Mg2AuN (Cmcm) was studied in ML-r2SCAN, where its modulus of elasticity in shear equals 45.6 GPa.
Pt2ZrSn (P63/mmc) was studied in ML-r2SCAN, where its formation energy equals -0.96 eV atom⁻¹.
Within ML-r2SCAN+rVV10, the (0001) surface plane of Sn2GeW6O24 (P-3m1, No. 164) is found to have a γ_surf of 0.28 J m-2.
The (121) surface plane of CaScS3 (Pnma, No. 62) was studied in ML-r2SCAN+rVV10, where its valence band maximum below the vacuum level equals 5.65 eV.
BaUCuAs3 (Cmcm, No. 63) was studied in ML-r2SCAN+rVV10, where its electron effective mass m* equals 4.3 m0.
Within ML-r2SCAN, CsPrO2 (R-3m) (remark: without LO-TO splitting) is found to have a highest Γ-point phonon frequency of 428 cm⁻¹.
Within ML-r2SCAN+U, the (110) surface of CuMgV2O6 (Pna21) is found to have a valence band maximum below the vacuum level of 5.25 eV.
Within ML-HSE06, the (10-14) surface of CaIn2Sb2(PO4)6 (R-3) (from the bulk band edges) is found to have a valence band maximum below the vacuum level of 8.94 eV.
Within ML-r2SCAN+rVV10 with HSE06 band edges, PtS(101) [P4_2/mmc] with a TiO2(100) [P4_2/mnm] overlayer is found to have a barrier height for holes going from TiO2 to PtS of -2.33 eV.
Si(111) [Fd-3m] covered by Ti2GaN(0001) [P6_3/mmc], fit 4 was studied in ML-r2SCAN+rVV10 (remark: this method failed a lab check), where its work of separation per unit area equals 4.04 J m-2.
A Zr substitutional on Hf in Mg2HfO4 (P4_122, No. 91) (in the growth regime where the defect forms most readily) was studied in ML-r2SCAN with HSE06 band edges (remark: further charges may be stable), where its midgap formation energy equals 0.33 eV.
the interface between Ru2P and ZnS(001) was studied in ML-r2SCAN, where its interfacial energy equals 1.13 J m-2.
A Se substitutional on P in CdSnAsP (I2_12_12_1, No. 24) was studied in ML-HSE06 (remark: further charges may be stable), where its acceptor ionization energy (-1/0) equals 1.01 eV.
Within ML-r2SCAN+rVV10 with HSE06 band edges, LaSeF(0001) [P6_3/mmc] with a PtAs2(110) [Pa-3] overlayer is found to have a barrier height for holes going from PtAs2 to LaSeF of 0.62 eV.
Within ML-r2SCAN+rVV10, CsInSe2 (I4/mcm, No. 140) is found to have a B0 of 23.3 GPa.
Within ML-r2SCAN, TaV2Ru3 (P4/mmm) is found to have a modulus of elasticity in shear of 100 GPa.
Within ML-r2SCAN, Sr2SnS3F2 (Pnma, No. 62) is found to have a hole mass of 2.02 m0.
R-3m SrZrN2(10-14) on I4/mmm KAgO(110) was studied in ML-r2SCAN+rVV10 with HSE06 band edges, where its barrier height for holes going from SrZrN2 to KAgO equals 2.25 eV.
ScGa7Al24N32 (Cm) was studied in ML-G0W0 with spin-orbit coupling, where its predicted electronic band gap equals 5.58 eV.
Within ML-r2SCAN, La2YAl3Zn2Cu2 (P2_1/c, No. 14) is found to have an intrinsic resistivity at 300 K of 70 μΩ-cm.
The (100) surface plane of HfTiC4O12 (P42_12, No. 90) was studied in ML-r2SCAN, where its valence band maximum below the vacuum level equals 8.40 eV.
LaPt4B (P6/mmm, No. 191) was studied in ML-r2SCAN, quasi-harmonic to first order, where its mean linear thermal expansion coefficient at 300 K from r2SCAN equals 9.6 ×10⁻⁶ K⁻¹.
Sr2Ag2Cu3Fe12 (R-3m, No. 166) was studied in ML-r2SCAN, where its modulus of elasticity in shear equals 42.1 GPa.
Within ML-r2SCAN+rVV10, amorphous Si92Ca8 oxynitride with 80% N (remark: a learned potential made the glass) is found to have an energy of formation ΔEf of -1.44 eV atom⁻¹.